Machine-learning estimates, not calculations

4H-SiC, interstitially diffusing Ti [0]
functional: estimated HSE06
long-range migration barrier: 2.75 eV